Estimated by a model fitted to DFT

| Compound | Space group | Case | Functional | Remark | Result |
|---|---|---|---|---|---|
| rutile GeO₂ | P4₂/mnm | W_Ge-Nb_Ge | estimated HSE06 hybrid DFT | - | binding energy (positive if they attract) (Nb_Ge(+1) + W_Ge(0) → Nb_Ge–W_Ge(+1)) 0.37 eV |
| bixbyite In₂O₃ | Ia3̄ | N_O-K_In | ML-predicted HSE06 hybrid DFT | shallow levels aren't counted | transition level above valence band (+3/+2) 1.15 eV |
| rhombohedral LaAlO₃ | R3̄c | Si_O-Nb_Al | surrogate HSE06 hybrid DFT | - | binding energy (positive if they attract) (Fermi level at the valence band's top) -1.52 eV |
| BN | F4̄3m | F_N-C_N | ML-estimated HSE06 hybrid DFT | - | binding energy (positive if they attract) (C_N(-1) + F_N(+1) → C_N–F_N(0)) 1.16 eV |
| zinc-blende InP | - | La_In-C_P | ML-predicted HSE06 hybrid DFT | - | binding energy (positive if they attract) (Fermi level at mid-gap) 0.15 eV |
| bixbyite Y₂O₃ | - | As diffusing interstitially, singly positive | ML-predicted r2SCAN meta-GGA | - | migration barrier 1.2 eV |
| 4H-SiC | - | vacancy-mediated S diffusion on the C sublattice, singly positive | surrogate r2SCAN meta-GGA | - | migration barrier 4.18 eV |
| InGaZnO4 | P2/m | Ta on Zn's site next to W on Zn's site, an ordered alloy | ML-estimated HSE06 hybrid DFT | - | binding energy (positive if they attract) (Ta_Zn(+1) + W_Zn(+1) → Ta_Zn–W_Zn(+2)) 0 eV |
| 2H-MoS₂ | P6₃/mmc | P_S-Ni_Mo | ML-predicted HSE06 hybrid DFT | - | binding energy (positive if they attract) (Fermi level at mid-gap) 0.34 eV |
| wurtzite GaN | - | Beᵢ-V_Ga | ML-estimated HSE06 hybrid DFT | - | binding energy (positive if they attract) (Fermi level at the valence band's top) 1.38 eV |
| C-type Sc₂O₃ | - | O_Sc-Nb_Sc | surrogate HSE06 hybrid DFT | shallow levels aren't counted | transition level above valence band (+1/0) 3.54 eV |
| α-Al₂O₃ | - | Li_Al-F_O | ML-estimated HSE06 hybrid DFT | shallow levels aren't counted | transition level above valence band (+2/+1) 0.31 eV |
| rutile SnO₂ | - | Fe diffusing interstitially, singly positive | ML-r2SCAN meta-GGA | - | migration barrier 0.28 eV |
| diamond-cubic C | - | vacancy-mediated Sc diffusion on the C sublattice, singly negative | ML-r2SCAN meta-GGA | - | migration barrier 8.71 eV |
| CuAu-type InGaAs₂ | - | Sc_Ga-P_In, an ordered alloy | surrogate HSE06 hybrid DFT | - | binding energy (positive if they attract) (between neutral defects) 0.31 eV |
| HfO₂ | Pca2₁ | Mnᵢ-V_O | surrogate HSE06 hybrid DFT | - | binding energy (positive if they attract) (between neutral defects) 1.09 eV |